1. Fe3 O15 Sc7 in P6_3/mcm: ML-r²SCAN+U shear modulus 75 GPa
2. ScPt2Ga9 in P4/mmm: ML-r2SCAN meta-GGA shear modulus 24.7 GPa
3. Na6TeO6 in P21/c: ML-r2SCAN meta-GGA shear modulus 38.3 GPa
4. Bi5 O15 Ti2 Zr5 in P-3: ML-r2SCAN meta-GGA shear modulus 33.3 GPa
5. strontium metavanadate in Pbcn: ML-r²SCAN+U shear modulus 45.8 GPa
6. La2Ni12Si7 in P-6: ML-r2SCAN meta-GGA shear modulus 59 GPa
7. Mn7 Pr4 Se8 Sn1 Te3 in I4mm: ML-r2SCAN meta-GGA shear modulus 24.3 GPa
8. Al4 Ba2 Ga3 Mg1 in P-4m2: ML-r2SCAN meta-GGA shear modulus 38.7 GPa
9. Li2 O41 V20 in Fmmm: ML-r²SCAN+U shear modulus 69 GPa
10. Ag1 Ga2 Y1 in P2_1/m: ML-r2SCAN meta-GGA shear modulus 45.8 GPa
11. Ag1 Ga1 Se3 Zn1 in C222: ML-r2SCAN meta-GGA shear modulus 21.5 GPa
12. In1 La6 Pd2 in Immm: ML-r2SCAN meta-GGA shear modulus 14.6 GPa
13. C1 Nb1 Te1 in F-43m: ML-r²SCAN+rVV10 shear modulus 38.1 GPa
14. Ga1 Rh11 Se36 in Pca2_1: ML-r²SCAN+rVV10 shear modulus 42.6 GPa
15. Sc4RhCu2Al in R-3m: ML-r2SCAN meta-GGA shear modulus 44.1 GPa
16. Pd1 Sn3 Sr2 in Cm: ML-r2SCAN meta-GGA shear modulus 23.3 GPa
17. Ru6In2C in Fm-3m: ML-r2SCAN meta-GGA shear modulus 105 GPa
18. As1 Ra1 in P-62m: ML-r2SCAN meta-GGA shear modulus 15.3 GPa
19. Al1 Ga1 Ge1 Mn1 Sm1 in P4/nmm: ML-r2SCAN meta-GGA shear modulus 52 GPa
20. Ba3 O7 U2 in C2: ML-r²SCAN+U shear modulus 43.3 GPa
21. As3 In4 Se1 in I-42m: ML-r²SCAN+rVV10 shear modulus 11.1 GPa
22. C9 Sr1 in P-3m1: ML-r²SCAN+D4 shear modulus 99 GPa
23. Mo1 Ta1 Te6 Zn2 in P2_1/m: ML-r²SCAN+U shear modulus 16.2 GPa
24. Li2CaPtTi2O8 in P212121: ML-r2SCAN meta-GGA shear modulus 60 GPa